Calculated results with some random noise added

Crystal; Case; Method; Remark; Result
germanium; Ga_Ge-In_Ge pair; approximate HSE06; -; stabilization energy of the pair in Ga_Ge(-1) + In_Ge(-1) + h⁺ → Ga_Ge–In_Ge(-1) -0.25 eV
wurtzite AlN; Ge_Al-Zr_Al pair; approximate HSE06; the host may rearrange around Ge_Al–Zr_Al(-2); binding energy (Fermi level at the conduction band's bottom) 1.46 eV
wurtzite GaN; interstitial Ga beside Zn on the Ga site; approximate HSE06; Zn_Ga–Ga_i(+2) has rearranged away from the named sites; association energy for Zn_Ga(-1) + Ga_i(+3) → Zn_Ga–Ga_i(+2) 3.56 eV
α-Al2O3; interstitial H adjacent to the Zn_Al substitutional defect; approximate HSE06; -; binding energy with pair and constituents neutral 6.01 eV